# Machine-learning estimates for known or invented materials

## Nb2MgBaS8O7 in Pbcn, no. 60
ML-DFT-HSE06 results
remark: without LO-TO splitting
ω_max(Γ): 1011 cm⁻¹

## chromium hafnium sulfide (CrHf3S6) in R-3, no. 148
ML-r2SCAN+rVV10 results
remark: without LO-TO splitting
ω_max(Γ): 363 cm⁻¹

## lithium aluminum chromium hydride (Li2AlCrH8) in P-1, no. 2
ML-DFT-r2SCAN results
remark: without LO-TO splitting
ω_max(Γ): 2038 cm⁻¹

## RhMnSbO6 in P-31c, no. 163
ML-r2SCAN+U+rVV10 results
remark: without LO-TO splitting
ω_max(Γ): 659 cm⁻¹

## CsRbCaI3Br in C2/c
ML-DFT-r2SCAN results
remark: without LO-TO splitting
ω_max(Γ): 196 cm⁻¹

## Al4Y4Sb7P in Pm, no. 6
ML-r2SCAN+rVV10 results
remark: without LO-TO splitting
ω_max(Γ): 371 cm⁻¹

## barium iodide in Pmc2_1, no. 26
ML-r2SCAN+rVV10 results
remark: without LO-TO splitting
ω_max(Γ): 116 cm⁻¹

## Mo3H5F10 in C2/c
ML-r2SCAN+U+rVV10 results
remark: without LO-TO splitting
ω_max(Γ): 2789 cm⁻¹

## rubidium thallium aluminum fluoride (Rb2TlAlF6) in Fm-3m, no. 225
ML-DFT-r2SCAN results
remark: without LO-TO splitting
ω_max(Γ): 602 cm⁻¹

## sodium zinc oxide (Na2ZnO4) in Fd-3m, no. 227
ML-DFT-r2SCAN results
remark: without LO-TO splitting
ω_max(Γ): 807 cm⁻¹

## cesium tungsten oxide (Cs6W2O7) in P2_1/c, no. 14
ML-r2SCAN+U results
remark: without LO-TO splitting
ω_max(Γ): 845 cm⁻¹

## Zr2B in P-6m2
ML-DFT-r2SCAN results
remark: without LO-TO splitting
ω_max(Γ): 500 cm⁻¹

## europium thioaluminate in C2/m, no. 12
ML-r2SCAN+rVV10 results
remark: without LO-TO splitting
ω_max(Γ): 512 cm⁻¹

## potassium mercury selenide (K2Hg3Se4) in Ibam, no. 72
ML-r2SCAN+rVV10 results
remark: without LO-TO splitting
ω_max(Γ): 236 cm⁻¹

## Fe7Cu intermetallic in Im-3m, no. 229
ML-DFT-r2SCAN results
remark: without LO-TO splitting
ω_max(Γ): 312 cm⁻¹

## Bi2Gd3Ra2SbO14 in P4/mbm, no. 127
ML-DFT-r2SCAN results
remark: without LO-TO splitting
ω_max(Γ): 708 cm⁻¹

## Sn2SeS3 in P-1, no. 2
ML-DFT-r2SCAN results
remark: without LO-TO splitting
ω_max(Γ): 329 cm⁻¹

## CdLi2GeO4 in I-42m, no. 121
ML-DFT-r2SCAN results
remark: without LO-TO splitting
ω_max(Γ): 719 cm⁻¹

## Sm2Fe2O3Se2 in I4/mmm
ML-r2SCAN+D4 results
remark: without LO-TO splitting
ω_max(Γ): 513 cm⁻¹

## ZnCs2GeTe4 in C2/c, no. 15
ML-r2SCAN+rVV10 results
remark: without LO-TO splitting
ω_max(Γ): 241 cm⁻¹

## YTi3N5 in Cm
ML-DFT-r2SCAN results
remark: without LO-TO splitting
ω_max(Γ): 794 cm⁻¹

## MgSr2AsP in Cmc2_1, no. 36
ML-r2SCAN+rVV10 results
remark: without LO-TO splitting
ω_max(Γ): 312 cm⁻¹

## Sr2Ca3Ga5Se10 in P21/m
ML-r2SCAN+rVV10 results
remark: without LO-TO splitting
ω_max(Γ): 311 cm⁻¹

## magnesium mercury zinc sulfide (MgHgZn2S4) in P-1, no. 2
ML-DFT-r2SCAN results
remark: without LO-TO splitting
ω_max(Γ): 365 cm⁻¹

## VSbSe4O12 in P2_1/c, no. 14
ML-DFT-r2SCAN results
remark: without LO-TO splitting
ω_max(Γ): 912 cm⁻¹

## strontium dialuminate in Pmn2_1, no. 31
ML-DFT-HSE06 results
remark: without LO-TO splitting
ω_max(Γ): 976 cm⁻¹

## gadolinium indium oxide (GdIn31O48) in P2, no. 3
ML-DFT-r2SCAN results
remark: without LO-TO splitting
ω_max(Γ): 650 cm⁻¹

## Rb2Na4Si6Pb3O21 in P-421m
ML-DFT-HSE06 results
remark: without LO-TO splitting
ω_max(Γ): 1101 cm⁻¹

## lanthanum aluminum telluride (La3AlTe6) in I-42m, no. 121
ML-r2SCAN+rVV10 results
remark: without LO-TO splitting
ω_max(Γ): 309 cm⁻¹

## Ti2O3Cl3 in P2_1, no. 4
ML-DFT-r2SCAN results
remark: without LO-TO splitting
ω_max(Γ): 900 cm⁻¹

## magnesium zinc nitride (MgZn2N2) in P-3m1, no. 164
ML-DFT-r2SCAN results
remark: without LO-TO splitting
ω_max(Γ): 478 cm⁻¹

## thallium lanthanum silver sulfide (TlLa2AgS4) in Cmcm, no. 63
ML-r2SCAN+rVV10 results
remark: without LO-TO splitting
ω_max(Γ): 300 cm⁻¹